Machine-learning estimates, not calculations

We ran ML-predicted r2SCAN+rVV10 on orthorhombic ScGe (001)/tetragonal BaTe3 (100) (remark: this method failed a lab check: work of separation) and found that its ideal work of separation is 1.56 J/m^2. We ran ML-predicted r2SCAN+rVV10 on trigonal La2O3 (01-11)/rhombohedral RbHoS2 (11-20) and found that its ideal work of separation is 0.97 J/m^2. We ran ML-predicted r2SCAN+rVV10 on C2/m Ca3V2O8(100) on P-3m1 Tm2O2S(01-11) and found that its ideal work of separation is 0.95 J/m^2. When hexagonal Pt2Si3 (10-10)/anti-ThCr2Si2-type La2BiO2 (101) is calculated with ML-predicted r2SCAN+rVV10, the ideal work of separation is 1.73 J/m^2. We ran ML-predicted r2SCAN+rVV10 on monoclinic HfZrO4 (001) [ferroelectric hafnia (100)]/rhombohedral BaTiF6 (10-10) and found that its ideal work of separation is 1.22 J/m^2. We ran ML-predicted r2SCAN+rVV10 on P4/mbm V3B2(110) on R-3m RbSmS2(10-14) (remark: this method failed a lab check: work of separation) and found that its ideal work of separation is 2.13 J/m^2. When orthorhombic Pt2Ge3 (100)/Mn5Si3-type Ti5Si3 (10-11) is calculated with ML-predicted r2SCAN+rVV10, the ideal work of separation is 3.68 J/m^2. When tetragonal MnGa (001)/tetragonal W2B (001) is calculated with ML-predicted r2SCAN+rVV10, the ideal work of separation is 5.37 J/m^2.